Surrogate-model predictions

With ML-estimated HSE06, we obtain for Al on C's site next to Cl on C's site in 4H-SiC in P63mc an E$_{bind}$ for Al$_{\mathrm{C}}^{0}$ + Cl$_{\mathrm{C}}^{3+}$ -> (Al$_{\mathrm{C}}$–Cl$_{\mathrm{C}}$)$^{3+}$ (positive means attraction) of 0.41 eV.
With surrogate HSE06, we obtain for an I–Li defect pair (I$_{\mathrm{N}}$–Li$_{\mathrm{i}}$) in wurtzite gallium nitride an E$_{bind}$ for neutral pair from neutral constituents (positive means attraction) of 0.33 eV.
Calculations on a C–Na defect pair (C$_{\mathrm{Al}}$–Na$_{\mathrm{i}}$) in α-alumina with estimated HSE06 yield an E$_{bind}$ for E$_{F}$ at the CBM (positive means attraction) of 4.17 eV.
Calculations on a Ca–Na defect pair (Ca$_{\mathrm{Hf}}$–Na$_{\mathrm{i}}$) in monoclinic hafnium oxide in P2$_{1}$/c, No. 14 with ML-HSE06 yield an E$_{bind}$ for E$_{F}$ at midgap (positive means attraction) of 0.77 eV.
Calculations on a Pd–Pt defect pair (Pd$_{\mathrm{Si}}$–Pt$_{\mathrm{Si}}$) in diamond cubic silicon in Fd-3m, No. 227 with ML-predicted HSE06 yield an E$_{bind}$ for Pd$_{\mathrm{Si}}^{0}$ + Pt$_{\mathrm{Si}}^{-}$ -> (Pd$_{\mathrm{Si}}$–Pt$_{\mathrm{Si}}$)$^{-}$ (positive means attraction) of 1.23 eV.